Calculated results with some random noise added

Formula, Symmetry, System, Theory, Remark, Result
antiferrodistortive strontium titanium trioxide, -, Al on the Ti site complexed with Mg on the Ti site, approximate DFT-HSE06, "sensitive to the host's soft mode; the perfect host can distort, which the reference lacks; the host may rearrange around Al_Ti–Mg_Ti(0)", transition level above valence band (0/-1) 0.61 eV
indium gallium zinc oxide, P2/m, "W on the In site complexed with an In vacancy defect, ordered alloy phase", approximate DFT-HSE06, -, binding energy (positive if they attract) (W_In(+2) + v_In(-3) → W_In–v_In(-1)) 2.7 eV
monoclinic hafnium(IV) oxide, -, N on the O site complexed with an O vacancy defect, approximate DFT-HSE06, -, binding energy (positive if they attract) (between neutral defects) 2.74 eV
A-type lanthanum sesquioxide, -, N on the O site complexed with Zr on the La site, approximate DFT-HSE06, the host may rearrange around N_O–Zr_La(+6); N_O–Zr_La(+6) may not be converged; the host may rearrange around N_O(+5); N_O(+5) may not be converged, binding energy (positive if they attract) (N_O(+5) + Zr_La(+1) → N_O–Zr_La(+6)) 0.49 eV
hafnium zirconate, Pc, "La on the Hf site complexed with Ta on the Hf site, ordered alloy phase", approximate DFT-HSE06, -, transition level above valence band (+1/0) 0.63 eV
aluminum(III) oxide, R-3c, "diffusion of Al-site La via Al vacancies, corundum, 3- charge state", approximate DFT-r2SCAN, "The lowest form has the vacancy as far from the guest as the definition allows, so they may repel, and be kept together only by the definition", migration barrier (in all three dimensions) 3.07 eV
4H-carborundum, P63mc, Si-on-C antisite complexed with the H interstitial, approximate DFT-HSE06, -, transition level above valence band (+1/-1) 1.89 eV
wurtzite aluminium nitride, -, Ge on the Al site complexed with Mg on the Al site, approximate DFT-HSE06, -, binding energy (positive if they attract) (Ge_Al(+1) + Mg_Al(-1) → Ge_Al–Mg_Al(0)) 0.46 eV
zirconium(IV) silicate, I41/amd, "interstitial Ca diffusion, zircon-type, 2+ charge state", approximate DFT-r2SCAN, -, migration barrier (along [0 0 1]) 0.36 eV
ZB indium monophosphide, -, Be on the In site complexed with Cd on the In site, approximate DFT-HSE06, the host may rearrange around Be_In–Cd_In(0), binding energy (positive if they attract) (Be_In(-1) + Cd_In(-1) + 2 h⁺ → Be_In–Cd_In(0)) 0.48 eV
monoclinic zirconium(IV) oxide, P21/c, F on the O site complexed with the F interstitial, approximate DFT-HSE06, F_O–F_i can rearrange into a lower defect, transition level above valence band (0/-1) 5.47 eV
SiGe, F-43m, "interstitial Sn diffusion, ordered zinc-blende, 2+ charge state", approximate DFT-HSE06, "In r2SCAN, at the highest saddle, a mostly empty level lies below the host's valence edge, so the defect may not quite hold this charge there; At the highest saddle the closed shell isn't the lowest electronic state", migration barrier (in all three dimensions) 1.71 eV